{"compound": "Hf2MnNO5Sc", "space_group": "#157", "method": "ML-HSE06 hybrid DFT", "estimated band-gap energy [eV]": 3.57}
{"compound": "In3Zr on amorphous ZrO2", "method": "ML-r2SCAN meta-GGA", "remark": "a learned potential made the glass", "unrelaxed W_sep [J/m2]": 1.03}